Estimates, from a fitted model

For each compound: ML-estimated dielectric constant; ML-estimated energy of formation [eV/atom]; ML-estimated band gap [electronvolts]
DyTaGeO6 | 19.6, -3.02, 4.39
YZrSbO6 | 16.5, -3.05, 4.41
PbZr0.28Se0.72O3 | 47.3, -1.54, 3.68
AlSiHgHO5 | 9.4, -2.28, 4.29
orthorhombic Ge0.8Mn0.2Se (space group No. 62) | 21.8, -0.38, 1.16
Ca2SiBi2O7 | 24.7, -2.45, 3.42
CoMoWO6 | 19.0, -1.95, 1.70
BaGeTeO6 | 9.3, -2.06, 4.51
TmSbH4O6 | 11.0, -1.86, 4.45
GdTaTiS6 | 39.9, -1.55, 0.79
Ca4SiTe2Se4 | 12.0, -1.63, 2.23
Ba2.1Sr0.9V2O8 | 15.0, -3.08, 3.73
Cs2KLaB2O6 | 9.8, -2.74, 5.04
Er3Bi8Ga3I4O19 | 27.7, -1.89, 2.21
Cd0.98Zn0.02As2 | 17.1, -0.08, 1.01
Yb0.88Y0.12PO4 | 9.8, -3.28, 4.31